Machine-learning estimates

TlNaRbCl₅ (C2/c) by ML-r2SCAN+rVV10 -> mean electron effective mass 0.85 electron masses
CoTl₆Nb₂RbSi₃O₁₆ (C2/m) by ML-r2SCAN meta-GGA -> mean electron effective mass 6.2 electron masses
Ca2ErWO6 (C2/m) by ML-r2SCAN+U -> mean electron effective mass 1.14 electron masses
KLiZnSe2 (I-4m2) by ML-r2SCAN meta-GGA -> mean electron effective mass 0.227 electron masses
CrNa₃O₄ (P2₁) by ML-r2SCAN+U -> mean electron effective mass 19.6 electron masses
ordered Ba₄.₅Sr₂.₅Ra₃F₂₀ (R3) by ML-r2SCAN meta-GGA -> mean electron effective mass 0.54 electron masses
AgKMgSe2 (Cmme) by ML-r2SCAN+rVV10 -> mean electron effective mass 0.33 electron masses
MgBaS₂ (P4/nmm) by ML-r2SCAN+rVV10 -> mean electron effective mass 0.44 electron masses
OsTl₂KCl₈ (P2/m) by ML-r2SCAN+rVV10 -> mean electron effective mass 4.2 electron masses
In₄Al₂Te₉ (C2/m) by ML-r2SCAN+rVV10 -> mean electron effective mass 0.43 electron masses
V₃Mg₄LiO₁₂ (I4̄2d) by ML-r2SCAN meta-GGA -> mean electron effective mass 13.3 electron masses
BaAgRhF6 (P312) by ML-r2SCAN meta-GGA -> mean electron effective mass 7.1 electron masses
C6H2K2N2O4 (Pnma) by ML-r2SCAN+rVV10 -> mean electron effective mass 5.0 electron masses
Cr₈Mn₇Mg₂Si₈O₃₈ (Pban) by ML-r2SCAN+U -> mean electron effective mass 5.8 electron masses
MgPa2O6 (Pnnm) by ML-r2SCAN meta-GGA -> mean electron effective mass 22.4 electron masses
HoO₂H₂Cl (Pnma) by ML-r2SCAN meta-GGA -> mean electron effective mass 1.06 electron masses
TlCaI3 (P-3) by ML-r2SCAN+rVV10 -> mean electron effective mass 0.86 electron masses
SnAuZnCuS₄ (I4̄) by ML-r2SCAN+rVV10 -> mean electron effective mass 0.103 electron masses
C₃H₁₀I₃NO₃Pb (C2) by ML-r2SCAN+rVV10 -> mean electron effective mass 0.57 electron masses
C8H17Cl4N3O4Sn (Ima2) by ML-r2SCAN+rVV10 -> mean electron effective mass 5.1 electron masses
C₆H₆AlBrO₂ (P1̄) by ML-r2SCAN+rVV10 -> mean electron effective mass 5.1 electron masses
Mn₂KS₂ (I4/mmm) by ML-r2SCAN+rVV10 -> mean electron effective mass 2.16 electron masses
Sn₁₃CuO₃₃ (C2/m) by ML-r2SCAN meta-GGA -> mean electron effective mass 11.4 electron masses
UAc₂RbS₆ (Pnma) by ML-r2SCAN+rVV10 -> mean electron effective mass 7.8 electron masses